# Surrogate-model predictions for real and hypothetical materials (not simulated directly)

At the ML-r2SCAN+rVV10 level, NaSn$_{2}$IBr$_{4}$ (P6$_{3}$/m, No. 176) shows an estimated bandgap energy of 2.57 eV.